Surrogate-model predictions (not calculations)

Calculations on C24H30N6O6Se2 (P-1) with ML-r²SCAN+rVV10 yield a hole mass of 8.5 m_e.
With ML-r²SCAN, we obtain for the cesium sodium thorium oxide Cs$_2$Na$_2$ThO$_4$ (#12) a hole mass of 6.4 m_e.
Calculations on Al$_2$Fr$_2$O$_{14}$P$_2$Sb$_2$Si (#2) with ML-r²SCAN yield a hole mass of 8.0 m_e.
With ML-r²SCAN+rVV10, we obtain for the cesium thallium bromide Cs$_2$TlBr$_3$ (#71) a hole mass of 1.43 m_e.
Calculations on the potassium thallium platinum oxide K$_2$Tl$_2$PtO$_6$ (#12) with ML-r²SCAN yield a hole mass of 2.81 m_e.
With ML-r²SCAN+rVV10, we obtain for Cl$_8$Cs$_5$IS$_4$Sn$_2$ (#71) a hole mass of 2.54 m_e.
Calculations on FeMgO$_6$Sb (#24) with ML-r²SCAN+U yield a hole mass of 5.1 m_e.
Calculations on Pu2Si2SnPb4S18 (Ibam) with ML-r²SCAN+rVV10 yield a hole mass of 2.60 m_e.
With ML-r²SCAN, we obtain for Ba$_2$CeMoO$_9$Tl (#10) a hole mass of 3.15 m_e.
With ML-r²SCAN+U, we obtain for GaAuF6 (R-3) a hole mass of 6.5 m_e.
Calculations on the bismuth magnesium titanium oxide Bi$_{10}$MgTi$_7$O$_{30}$ (#143) with ML-r²SCAN yield a hole mass of 3.5 m_e.
Calculations on As$_4$Ca$_7$Cl$_4$O$_{16}$Sr (#123) with ML-r²SCAN yield a hole mass of 3.16 m_e.